Estimates, from a fitted model

Columns: ML-estimated lattice thermal conductivity κ_L [W/(m K)]; ML-estimated room-temperature thermal conductivity [W/(m K)]
Ag₃P₀.₉₂Bi₀.₀₈, 0.52, 18
intermetallic Al₃Sc₀.₉₅Ta₀.₀₅, 15.6, 90
GeBiTe₃, 0.73, 0.71
MgAsPt (space group Pnma), 2.30, 11
TiSeO, 3.83, 4.2
RbAlTe₂ (rubidium aluminum telluride), 0.98, 1.1
intermetallic GaAlBi₂, 8.8, 8
Ni₀.₉Ag₀.₁InTe₂ (nickel silver indium telluride), 1.42, 1.4
intermetallic ScInPt, 3.91, 15
CeRhSi₀.₉₈Se₀.₀₂ (space group Pnma), 4.35, 3.2
intermetallic NbCoIn (space group F-43m), 6.3, 7.5
Li₀.₉₄Sc₀.₀₆C₆ (lithium scandium carbide), 57, 150
intermetallic RbMnAg₀.₀₃Bi₀.₉₇, 1.49, 2.2
AgBiSe0.12Te1.88, 0.416, 0.49
Ag₀.₀₀₀₆Cu₀.₀₀₉₄Bi₂Te₃ (silver copper bismuth telluride), 1.02, 1.5
KZrS₂ (potassium zirconium sulfide), 4.46, 14
NiY2.62Sb0.38, 2.28, 1.8
NdAgGe (neodymium silver germanide), 3.53, 1.9
intermetallic CaSrZn₂Sn₂, 2.16, 1.8
Eu₀.₈₆₄Ba₀.₀₉₆Fe₄Sb₁₁.₉₄ (europium barium iron antimonide), 1.61, 1.8
CaGeRu₂, 6.9, 19
YbAu₁.₄Al₈Si₃.₆ (ytterbium gold aluminum silicide), 4.17, 21
Ce₀.₉₁Fe₄Sb₁₁.₇₃₀₆P₀.₂₃₉₄, 1.55, 1.9
NaYbTl₆Sn₆S₁₇, 0.83, 0.69